Estimates from a network trained on simulations for materials that may not exist (not simulated directly).

ML-r2SCAN gives ZrPdP (P21/m, no. 11) a v_F,rms of 2.98 ×10⁵ m/s.